Neural-network predictions for possibly hypothetical materials.

Within ML-r2SCAN+rVV10, Cu4OI2 (space group C2, #5) (at 300 K) is found to have a lattice contribution to thermal conductivity in the isotopically pure limit of 0.63 W/m·K.

AgGaSi2P4 (space group I-4, #82) (temperature: 300) was studied in ML-r²SCAN, where its Tr(κL)/3 of the isotopically pure material at 300 K (BTE, r2SCAN functional) equals 10.5 W/m·K.

CaBa3Mn4O12 (space group Im-3, #204) (at 300 K) was studied in ML-r2SCAN+U, where its lattice contribution to thermal conductivity in the isotopically pure limit equals 4.8 W/m·K.

Within ML-r²SCAN, Cd2Mo4O9F2 (space group C2/m, #12) (at 300 K) is found to have a lattice contribution to thermal conductivity in the isotopically pure limit of 6.0 W/m·K.

Within ML-r²SCAN, CsNaZnSi2O6 (space group P-1) (at 300 K) is found to have a lattice contribution to thermal conductivity in the isotopically pure limit of 1.56 W/m·K.

CsKPdS2 (space group Imm2, #44) (at 300 K) was studied in ML-r2SCAN+rVV10, where its lattice contribution to thermal conductivity in the isotopically pure limit equals 2.45 W/m·K.

MgAlIn4P4N (space group P-1, #2) (at 300 K) was studied in ML-r²SCAN, where its lattice contribution to thermal conductivity in the isotopically pure limit equals 5.4 W/m·K.

Ba2BiInS5 (space group Cmc2_1, #36) (at 300 K) was studied in ML-r2SCAN+rVV10, where its lattice contribution to thermal conductivity in the isotopically pure limit equals 1.61 W/m·K.